{"formula": "amorphous Al0.91Ta0.09O1.59", "xc": "ML-r2SCAN with HSE06's shift", "remark": "a learned potential made the glass; this method failed a lab check", "predicted Tauc gap [eV]": 5.33}